Estimated by a model fitted to DFT

## Ag(001)–HfSi2(111) interface
ML-predicted r2SCAN+rVV10 results
remark: this method has passed no lab check, and failed one on pairs that react
W_sep: 1.98 J/m²

## hexagonal SrAg5(0001) deposited on hexagonal NiSb(0001)
ML-predicted r2SCAN+rVV10 results
W_sep: 2.1 J/m²

## cubic LaSe(100) deposited on tetragonal HgI2(001)
ML-predicted r2SCAN+rVV10 results
remark: this method failed a lab check: work of separation
W_sep: 0.8 J/m²

## tetragonal FePt(001) deposited on orthorhombic YCuS2(100)
ML-predicted r2SCAN+rVV10 results
remark: this method failed a lab check: work of separation
W_sep: 1.99 J/m²

## bcc Cr(110) deposited on cubic PbS(111)
ML-predicted r2SCAN+rVV10 results
remark: this method failed a lab check: work of separation
W_sep: 1.42 J/m²

## Pnma SrY2O4(100) on P63/mmc ScAl3C3(0001)
ML-predicted r2SCAN+rVV10 results
W_sep: 2.33 J/m²

## tetragonal Mo5Si3(110) deposited on orthorhombic Mo2C(010)
ML-predicted r2SCAN+rVV10 results
W_sep: 4.49 J/m²

## tetragonal ZrH2(101) deposited on cubic ZrO2(110)
ML-predicted r2SCAN+rVV10 results
remark: this method failed a lab check: work of separation
W_sep: 1.49 J/m²